Estimates, from a fitted model

For each compound: ML-estimated total thermal conductivity [W/m·K]; ML-estimated Debye temperature [K]
LuBaSbO: 1.88, 213
SbBr$_5$: 0.79, 107
Nb2NiSe6: 3.92, 214
NaGdS$_2$O$_8$: 2.74, 395
P2WS6: 8.0, 199
ReBr2: 3.32, 135
Li$_{0.7}$InAg$_{0.3}$Se$_2$: 1.59, 204
Zr0.84Ti0.16S2: 4.24, 285
B$_2$Se$_2$O$_3$F$_4$: 2.33, 232
Bi$_2$Sr$_2$Yb: 1.22, 164
InPtW: 12.1, 263
NbCu$_3$Se$_{0.53}$S$_{3.47}$: 2.83, 287
SnInTe$_3$: 0.56, 150
Al0.5B0.5N (P63mc): 59, 1154
Cd$_{0.72}$Mn$_{0.28}$Te: 1.85, 157
BiCuOCl$_2$: 0.79, 213
Lu$_2$Ho$_2$Er$_2$Si$_6$O$_{21}$: 3.91, 479
Ta$_2$Nd$_3$YbO$_{11}$: 2.48, 404
Cu8SnO6 (Pna21): 1.71, 257
ZnSnP$_{1.71}$Sb$_{0.29}$: 2.93, 327
BiTl$_9$Se$_6$: 0.368, 118
ZrRb$_2$TeO$_6$: 5.4, 527
YNa$_3$F$_6$: 2.78, 394
Ga$_3$ZnLiSe$_4$S$_2$: 2.26, 266
Cd$_2$BeTe$_3$: 1.98, 190
CoHfSb$_2$O$_8$: 4.60, 473
TlAgTe0.7Se0.3: 0.239, 121
BaNi1.96Co0.04Sb2 (I4/mmm): 14.7, 208
Fe$_{0.1}$Rh$_{1.9}$SnS$_5$: 3.81, 319
KBeBi: 6.3, 219
BiAgRb$_2$Br$_6$: 0.366, 139
AlS: 11.6, 323